Machine-learning estimates, not calculations

Compound & Functional & Remark & Interfacial work of separation [J m-2] \\
\hline
orthorhombic Ag₂BaSnS₄(001)/cubic CdTe(110) & estimated r2SCAN+rVV10 & - & 0.34 \\
cubic Sr₃SnO(100)/bct In(001) & estimated r2SCAN+rVV10 & - & 1.19 \\
body-centered cubic Ta(111)/fcc Cu(100) & estimated r2SCAN+rVV10 & - & 3.62 \\
Cmc21 Ge2ON2(010) on F-43m BeSe(110) & estimated r2SCAN+rVV10 & - & 1.87 \\
C49 ZrSi₂(010)/tetragonal SnO₂(100) & estimated r2SCAN+rVV10 & this method failed a lab check: work of separation & 3.64 \\
CuPd(110) coating on TiO2-terminated BaTiO₃(001) & estimated r2SCAN+rVV10 & this method failed a lab check: a work of adhesion's change between two substrates & 1.42 \\
CrB-type TaB(010)/cubic ScS(100) & estimated r2SCAN+rVV10 & - & 2.4 \\
R-3c Ni3C(01-12) on P63/mmc CaIn2P2(0001) & estimated r2SCAN+rVV10 & this method failed a lab check: work of separation & 3.1 \\
Fm-3m Pt(111) on Pnna GeAsSe(001) & estimated r2SCAN+rVV10 & this method failed a lab check: work of separation & 1.42 \\
bcc Cs(100)/cubic SrSe(100) & estimated r2SCAN+rVV10 & this method failed a lab check: work of separation & 0.24 \\
rhombohedral BaGeF₆(112̄0)/C54 RuAl₂(001) & estimated r2SCAN+rVV10 & - & 0.52 \\
rhombohedral Y₂C(101̄4)/tetragonal TiAl(110) & estimated r2SCAN+rVV10 & - & 1.99 \\